Machine-learning estimates, not calculations

At the ML-predicted r²SCAN+rVV10 level, YB₄(100) deposited on Ti₂InN(0001) shows a work of interfacial separation of 3.05 J m-2.

According to ML-predicted r²SCAN+rVV10, C2/m CoGe(001) on Pm-3m YMg(100) has a work of interfacial separation of 3.74 J m-2.

According to ML-predicted r²SCAN+rVV10, VB(010) deposited on Pd(110) has a work of interfacial separation of 4.61 J m-2.

At the ML-predicted r²SCAN+rVV10 level, C2/m Pt3Si(110) on R-3m Sr3V2O8(0001) (remark: this method failed a lab check: work of separation) shows a work of interfacial separation of 1.09 J m-2.

According to ML-predicted r²SCAN+rVV10, TaRu(101) deposited on W₂C(010) has a work of interfacial separation of 5.03 J m-2.

At the ML-predicted r²SCAN+rVV10 level, YTaO₄(010) deposited on Sr₃P₄(010) shows a work of interfacial separation of 0.92 J m-2.

At the ML-predicted r²SCAN+rVV10 level, CuS(0001) deposited on HgCdTe₂(001) [zincblende (100)] (remark: this method failed a lab check: work of separation) shows a work of interfacial separation of 0.52 J m-2.

At the ML-predicted r²SCAN+rVV10 level, TiRu(110) deposited on cubic ZrO₂(110) (remark: this method failed a lab check: work of separation) shows a work of interfacial separation of 2.37 J m-2.

According to ML-predicted r²SCAN+rVV10, Ge(100) deposited on SrTiN₂(001) has a work of interfacial separation of 1.71 J m-2.

According to ML-predicted r²SCAN+rVV10, P63/m Si3N4(10-10) on Pnma SrTa2O6(100) has a work of interfacial separation of 1.92 J m-2.

At the ML-predicted r²SCAN+rVV10 level, LaB₆(111) deposited on Sn(101) shows a work of interfacial separation of 0.99 J m-2.

At the ML-predicted r²SCAN+rVV10 level, Co₂B(101) deposited on BaTi₂O₅(101̄) (remark: this method failed a lab check: work of separation) shows a work of interfacial separation of 1.36 J m-2.

According to ML-predicted r²SCAN+rVV10, Ti(101̄1) deposited on Ir(111) has a work of interfacial separation of 6.33 J m-2.

At the ML-predicted r²SCAN+rVV10 level, Sr(111) on N-ended MoN(11−20) (δ-MoN structure) (remark: this method has passed no lab check, and failed one on pairs that react) shows a work of separation (WoS) of 2.3 J m-2.

At the ML-predicted r²SCAN+rVV10 level, Mo₂C(101) deposited on Ir(110) shows a work of interfacial separation of 4.9 J m-2.

At the ML-predicted r²SCAN+rVV10 level, CuAu(101) deposited on tetragonal YSi₂(001) shows a work of interfacial separation of 2.4 J m-2.

At the ML-predicted r²SCAN+rVV10 level, V(111) deposited on BaNb₇O₉(001) shows a work of interfacial separation of 2.62 J m-2.

According to ML-predicted r²SCAN+rVV10, Al(111) in contact with orthorhombic perovskite-structured CaSnO₃(001) (remark: this method failed a lab check: a work of adhesion's change between two substrates) has a work of separation (WoS) of 1.94 J m-2.

According to ML-predicted r²SCAN+rVV10, Li(110) in contact with Al₂O₃(0001) (corundum type) (remark: this method failed a lab check: a work of adhesion's change between two substrates) has a work of separation (WoS) of 1.96 J m-2.

At the ML-predicted r²SCAN+rVV10 level, TbZn(110) deposited on Fe(100) shows a work of interfacial separation of 3.25 J m-2.

According to ML-predicted r²SCAN+rVV10, P41212 SiO2(001) on P2/c InNbO4(010) has a work of interfacial separation of 2.55 J m-2.

At the ML-predicted r²SCAN+rVV10 level, SnO₂(100) deposited on Sr₄P₂O(001) shows a work of interfacial separation of 1.3 J m-2.

According to ML-predicted r²SCAN+rVV10, Ir(111) deposited on ZnV₂O₆(101̄) (remark: this method failed a lab check: work of separation) has a work of interfacial separation of 1.22 J m-2.

At the ML-predicted r²SCAN+rVV10 level, Pd(111) in contact with ζ-Fe2N-structured V₂C(110) (remark: this method has passed no lab check, and failed one on pairs that react) shows a work of separation (WoS) of 4.48 J m-2.